Estimates, from a fitted model

# ML-estimated incompressibility [gigapascals]; ML-estimated atomic volume [Å³]; ML-estimated α_L [10⁻⁶/K]; ML-estimated hardness [GPa]; ML-estimated total thermal conductivity [W/(m K)]
MgBrF: 39.6 18.67 20 1.6 3.77
Co0.5Ru0.5B: 304 8.87 8 14 31.5
Ti3In4Pb3O15: 112 13.28 9 5.2 1.98
La8Ta7S22: 92 21.1 11 3.7 1.35
Si4Ru5: 225 13.05 10 11 11.9
La0.01Y0.99As0.994P0.006O4: 142 13.01 5.4 6.2 9.8
Gd3PMoO9: 132 12.54 8.0 7.6 2.35
Cr23Tm6: 104 15.27 11 5.4 7.5
CaNiTi2O6: 170 10.71 11 9 2.70
Mn2.43Fe0.47Ca0.12In0.0198Al1.9602Ti3O12: 175 10.44 7.5 10 2.75
La2TiPbO7: 142 13.65 10 6.6 1.45
Cs2SeI6: 12.3 42.6 45 0.66 0.416
Ga2Li: 51 17.06 22 3.4 32.6
V0.6Cr0.4: 192 13.03 9 4.9 48.2
BNiSn: 154 13.30 11 8 49.4
B2CrC2 (P4/mbm, tetragonal): 234 7.51 8 21 33.1
La2MgPtO6: 157 12.47 10 9 3.55
Pr0.9Nd0.1Co1.8As2: 83 17.14 16 5.1 9.6
Si0.98Sn0.02B0.015C1.017: 208 10.51 2.6 27 114
KAgO2: 43.4 16.56 25 2.3 4.00
Al0.6Ni2.4O4: 198 9.21 10 13 6.6
Ba2MnZnBrF7: 60 16.51 19 2.0 1.08
Mo3As3.22Te3.78: 72 21.6 10 4.5 5.3
Fe(ClO3)3: 22.8 14.56 27 2.0 2.47